Estimates, from a fitted model

# ML-estimated static dielectric constant ε(0); ML-estimated band gap energy [eV]; ML-estimated Debye temperature θ_D [kelvins]
Gd0.2Ho0.8FeS3: 21, 0.74, 306
SmNbCu2O6: 19, 2.16, 388
Ru2Nb4O13: 29, 1.11, 514
LaN4BrO8 [Cc]: 6.3, 3.23, 229
Y15LuO24: 12, 5.67, 479
YBa2O4: 23, 2.74, 338
PbTi0.48Sn0.52O3: 800, 3.20, 312
Sr2CuGe2O7: 9, 2.98, 382
ZnGeSb2: 17, 0.54, 259
O0.85Zr0.15: 9, 3.32, 327
V2ZrMgO8: 12, 3.06, 483
S0.5Te0.5: 19, 1.38, 166
Lu(BO2)3: 8, 7.15, 603
CaSnGeO5: 15, 4.44, 459
BaCo3P3.6As0.4O14: 8, 3.73, 487
Cs2La2Ti3S10: 41, 1.31, 236
Ca3MgP2O9: 10, 7.28, 583
Sr0.01Ba1.99DyNbCe0.018O6.04: 41, 3.76, 430
Sr3Ta2MnO9: 31, 2.97, 412
Sr3LaTa3S12 [R-3m]: 30, 1.59, 256
Ba3SmTa3O12: 31, 4.24, 363
Ca5Ta3NbO15: 33, 4.15, 469
Ca3MnNb2O9: 31, 2.47, 514
Sc6Zn4In4TeO18: 14, 3.62, 453
LiMg0.97Zn0.03PO4: 7.3, 8.24, 690
C2BrO: 3.7, 2.63, 170
Bi4MoO9: 46, 2.69, 253
SrTe4O10: 19, 3.47, 279
Sc3Cr0.95Rh0.05O6: 14, 3.19, 653
Mg4Sn3S10: 12, 2.29, 319
Sr0.08Ca0.92O [Fm-3m]: 13, 6.63, 608
CaSiP2O8: 7.5, 7.98, 649